Surrogate-model predictions

sapphire (Al2O3), Li_Al-Li_Al pair
functional: ML-HSE06
remark: shallow levels aren't counted
-1/-2 ionization level above the VBM: 1.78 eV

bixbyite In2O3, O in place of one In atom next to S in place of one O atom
functional: ML-estimated HSE06
remark: shallow levels aren't counted
thermodynamic charge transition level (+1/-1) from the valence band: 2.24 eV

rutile TiO2, N on the O site beside a F_O substitution
functional: estimated HSE06
remark: shallow levels aren't counted
E(+5/0) − E_VBM: 1.53 eV

tetragonal SrTiO3 in I4/mcm, Cl occupying one O site adjacent to Ta substituting for Sr
functional: ML-HSE06
remark: shallow levels aren't counted
+3/+2 level, VBM-referenced: 2.95 eV